Estimates for ideal, clean interfaces

Task: estimate the ML-r²SCAN+rVV10 result for cubic ScRh<sub>3</sub>(111) on top of tetragonal CoSn<sub>2</sub>(100).
Answer: work of interfacial separation 2.66 J/m2

Task: estimate the ML-r²SCAN+rVV10 result for tetragonal Hf<sub>2</sub>Si(101) on top of tetragonal CaZnF<sub>4</sub>(001) (remark: this method failed a lab check: work of separation).
Answer: work of interfacial separation 1.65 J/m2

Task: estimate the ML-r²SCAN+rVV10 result for Hf(0001)/RhSi(001) (remark: this method has passed no lab check, and failed one on pairs that react).
Answer: work of separation (WoS) 4.03 J/m2

Q: What does ML-r²SCAN+rVV10 give for rhombohedral InF<sub>3</sub>(10-14) on top of monoclinic MgWO<sub>4</sub>(110)?
A: The work of interfacial separation is 1.98 J/m2.

Task: estimate the ML-r²SCAN+rVV10 result for rhombohedral RbDyO<sub>2</sub>(0001) on top of cubic TiPtSn(110).
Answer: work of interfacial separation 0.45 J/m2

Task: estimate the ML-r²SCAN+rVV10 result for tetragonal CrO<sub>2</sub>(101) on top of cubic Ir(111).
Answer: work of interfacial separation 2.12 J/m2

Q: What does ML-r²SCAN+rVV10 give for Fm-3m HoTe(100) on Pnma ZrGe(010)?
A: The work of interfacial separation is 1.53 J/m2.

Task: estimate the ML-r²SCAN+rVV10 result for orthorhombic PdSi(011) on top of hexagonal YGa<sub>2</sub>(10-11).
Answer: work of interfacial separation 2.11 J/m2

Task: estimate the ML-r²SCAN+rVV10 result for tetragonal Ta<sub>3</sub>B<sub>2</sub>(100) on top of orthorhombic TaB(111).
Answer: work of interfacial separation 5.05 J/m2

Q: What does ML-r²SCAN+rVV10 give for cubic ScPt(110) on top of orthorhombic BiInO<sub>3</sub>(100) (remark: this method failed a lab check: work of separation)?
A: The work of interfacial separation is 2.43 J/m2.

Task: estimate the ML-r²SCAN+rVV10 result for tetragonal IrO<sub>2</sub>(101) on top of trigonal CaCd<sub>2</sub>Sb<sub>2</sub>(0001) (remark: this method failed a lab check: work of separation).
Answer: work of interfacial separation 1.17 J/m2

Q: What does ML-r²SCAN+rVV10 give for tetragonal Sn(101) on top of cubic ScAl<sub>3</sub>(111)?
A: The work of interfacial separation is 1.64 J/m2.

Task: estimate the ML-r²SCAN+rVV10 result for cubic LiZn(110) on top of hexagonal Nb<sub>3</sub>Se<sub>4</sub>(10-10).
Answer: work of interfacial separation 1.31 J/m2

Q: What does ML-r²SCAN+rVV10 give for Cmcm CaAg(111) on I4/mcm Ta2Si(101)?
A: The work of interfacial separation is 2.11 J/m2.

Task: estimate the ML-r²SCAN+rVV10 result for cubic PdAs<sub>2</sub>(111) on top of rhombohedral ZnGeO<sub>3</sub>(0001) (remark: this method failed a lab check: work of separation).
Answer: work of interfacial separation 0.99 J/m2

Q: What does ML-r²SCAN+rVV10 give for orthorhombic Ti<sub>6</sub>Ge<sub>5</sub>(011) on top of monoclinic Pt<sub>6</sub>Si<sub>5</sub>(001)?
A: The work of interfacial separation is 3.61 J/m2.

Task: estimate the ML-r²SCAN+rVV10 result for Pm-3m TbMg(110) on I4/mmm TiAl3(112).
Answer: work of interfacial separation 2.08 J/m2

Task: estimate the ML-r²SCAN+rVV10 result for cubic Nb<sub>3</sub>Sn(110) on top of orthorhombic ScSi(010).
Answer: work of interfacial separation 2.84 J/m2

Task: estimate the ML-r²SCAN+rVV10 result for tetragonal Ta<sub>2</sub>Ni(110) on top of cubic V(111).
Answer: work of interfacial separation 5.34 J/m2

Q: What does ML-r²SCAN+rVV10 give for cubic Mo<sub>3</sub>Ge(110) on top of cubic BaZrO<sub>3</sub>(110) (remark: this method failed a lab check: work of separation)?
A: The work of interfacial separation is 1.9 J/m2.

Q: What does ML-r²SCAN+rVV10 give for TiN(001)/HfSiO<sub>4</sub>(100) (remark: this method failed a lab check: a work of adhesion's change between two substrates)?
A: The work of separation (WoS) is 0.77 J/m2.

Q: What does ML-r²SCAN+rVV10 give for cubic NiMnSb(110) on top of TiSi<sub>2</sub>(010) (Fddd)?
A: The work of interfacial separation is 2.39 J/m2.

Q: What does ML-r²SCAN+rVV10 give for hexagonal Hf<sub>5</sub>Ge<sub>3</sub>(10-11) on top of tetragonal ZrAl<sub>3</sub>(101)?
A: The work of interfacial separation is 2.92 J/m2.

Task: estimate the ML-r²SCAN+rVV10 result for cubic CoAl(100) on top of orthorhombic BeO<sub>2</sub>H<sub>2</sub>(001) (remark: this method failed a lab check: work of separation).
Answer: work of interfacial separation 1.12 J/m2